Machine-learning estimates, not calculations

{"formula": "B2 TiRe(100) on top of tetragonal ZnF2(100)", "xc": "ML-estimated r2SCAN+rVV10", "remark": "this method failed a lab check: work of separation", "ideal work of separation [J m⁻²]": 2.22}
{"formula": "tetragonal CrO2(110) on top of zinc-blende ZnTe(110)", "xc": "ML-estimated r2SCAN+rVV10", "remark": "this method failed a lab check: work of separation", "ideal work of separation [J m⁻²]": 1.02}
{"formula": "Ag(001) on Ga2O3(010) (β-gallia structure)", "xc": "ML-estimated r2SCAN+rVV10", "remark": "this method failed a lab check: a work of adhesion's change between two substrates", "ideal work of separation [J m⁻²]": 1.33}
{"formula": "rock-salt LiI(100) on top of hexagonal WSe2(0001)", "xc": "ML-estimated r2SCAN+rVV10", "ideal work of separation [J m⁻²]": 0.26}
{"formula": "Pd(001)/HfSiO4(100)", "xc": "ML-estimated r2SCAN+rVV10", "remark": "this method failed a lab check: a work of adhesion's change between two substrates", "ideal work of separation [J m⁻²]": 1.08}
{"formula": "P63/mmc Cd(0001) on Fm-3m HoAs(100)", "xc": "ML-estimated r2SCAN+rVV10", "ideal work of separation [J m⁻²]": 0.91}
{"formula": "I-4 ZnAl2Se4(100) on Pnma CaTiO3(010)", "xc": "ML-estimated r2SCAN+rVV10", "ideal work of separation [J m⁻²]": 0.39}
{"formula": "hexagonal MoTe2(0001) on top of hexagonal Na3Sb(10-10)", "xc": "ML-estimated r2SCAN+rVV10", "ideal work of separation [J m⁻²]": 0.27}
{"formula": "Os(0001) on C(001) (diamond structure)", "xc": "ML-estimated r2SCAN+rVV10", "remark": "this method failed its lab check", "ideal work of separation [J m⁻²]": 5.03}
{"formula": "Zr(0001)/ZnGa2O4(001)", "xc": "ML-estimated r2SCAN+rVV10", "remark": "this method failed a lab check: a work of adhesion's change between two substrates", "ideal work of separation [J m⁻²]": 2.89}
{"formula": "Ag(111)/GaN(10−10)", "xc": "ML-estimated r2SCAN+rVV10", "remark": "this method failed its lab check", "ideal work of separation [J m⁻²]": 1.4}
{"formula": "cubic TiRu(100) on top of tetragonal NbAs(001)", "xc": "ML-estimated r2SCAN+rVV10", "ideal work of separation [J m⁻²]": 4.52}
{"formula": "Cu(111) on Al-ended Ta2AlC(0001) (211 MAX structure)", "xc": "ML-estimated r2SCAN+rVV10", "remark": "this method has passed no lab check, and failed one on pairs that react", "ideal work of separation [J m⁻²]": 3.43}
{"formula": "cubic C(100) on top of trigonal MgBe2N2(0001)", "xc": "ML-estimated r2SCAN+rVV10", "ideal work of separation [J m⁻²]": 2.96}
{"formula": "C15 YNi2(111) on top of cubic PrB6(111)", "xc": "ML-estimated r2SCAN+rVV10", "ideal work of separation [J m⁻²]": 2.64}
{"formula": "cubic Fe3O4(100) on top of pyrite-type PtAs2(100)", "xc": "ML-estimated r2SCAN+rVV10", "remark": "this method failed a lab check: work of separation", "ideal work of separation [J m⁻²]": 1.82}
{"formula": "Al(001)/TiC(001)", "xc": "ML-estimated r2SCAN+rVV10", "remark": "this method has passed no lab check, and failed one on pairs that react", "ideal work of separation [J m⁻²]": 1.97}
{"formula": "cubic NbC(100) on top of PbFCl-type NdOCl(001)", "xc": "ML-estimated r2SCAN+rVV10", "remark": "this method failed a lab check: work of separation", "ideal work of separation [J m⁻²]": 0.39}
{"formula": "tetragonal ZrSiS(001) on top of rock-salt ErAs(100)", "xc": "ML-estimated r2SCAN+rVV10", "ideal work of separation [J m⁻²]": 0.71}
{"formula": "C15 YNi2(111) on top of tetragonal MoSi2(101)", "xc": "ML-estimated r2SCAN+rVV10", "ideal work of separation [J m⁻²]": 3.73}
{"formula": "Fm-3m Ir(111) on Pm-3m PrMg(100)", "xc": "ML-estimated r2SCAN+rVV10", "ideal work of separation [J m⁻²]": 4.19}
{"formula": "cubic SrTl(110) on top of cubic MgAl2O4(110)", "xc": "ML-estimated r2SCAN+rVV10", "remark": "this method failed a lab check: work of separation", "ideal work of separation [J m⁻²]": 1.14}
{"formula": "orthorhombic Cu3Ge(001) on top of tetragonal BaO2(001)", "xc": "ML-estimated r2SCAN+rVV10", "remark": "this method failed a lab check: work of separation", "ideal work of separation [J m⁻²]": 0.73}
{"formula": "I41md NbP(101) on Pm-3m LuMg(100)", "xc": "ML-estimated r2SCAN+rVV10", "ideal work of separation [J m⁻²]": 3.69}